ML-r²SCAN predicts that the amorphous hafnium silicate–crystalline Zr$_3$Ta interface (remark: a learned potential made the glass) has a unrelaxed work of separation of 3.10 J/m².

ML-r²SCAN, quasi-harmonic to first order gives Nd$_3$TaTiCo$_{15}$P$_{11}$ in Pm a mean linear thermal expansion at 300 K by r2SCAN of 9.8 10⁻⁶/K.